Calculated results with some random noise added

HfO2 in Pca21, C on O's site next to interstitial H
functional: approximate HSE06
pair binding energy (isolated defects minus complex) for C_O^+2 + H_i^+1 -> (C_O-H_i)^+3: 0.29 eV

wurtzite GaN in P63mc, F on N's site next to F on N's site
functional: approximate HSE06
pair binding energy (isolated defects minus complex) for F_N^+2 + F_N^+2 -> (F_N-F_N)^+4: -1.78 eV

4H-silicon carbide, pair made of a substitutional N impurity at the C site and a substitutional N impurity at the C site
functional: approximate HSE06
pair binding energy (isolated defects minus complex) for N_C^+1 + N_C^+1 + 2 e⁻ -> (N_C-N_C)^0: 0.2 eV

wurtzite AlN in P63mc, Mg on Al's site next to Mg on Al's site
functional: approximate HSE06
pair binding energy (isolated defects minus complex) for Mg_Al^0 + Mg_Al^0 + h⁺ -> (Mg_Al-Mg_Al)^+1: -0.06 eV

low quartz (silica), pair made of a substitutional S impurity at the O site and Na in an interstitial position
functional: approximate HSE06
pair binding energy (isolated defects minus complex) for S_O^0 + Na_i^0 -> (S_O-Na_i)^0: 0.31 eV

m-zirconia, pair made of a substitutional Mg impurity at the Zr site and a substitutional N impurity at the O site
functional: approximate HSE06
pair binding energy (isolated defects minus complex) for Mg_Zr^-2 + N_O^+4 -> (Mg_Zr-N_O)^+2: 3.39 eV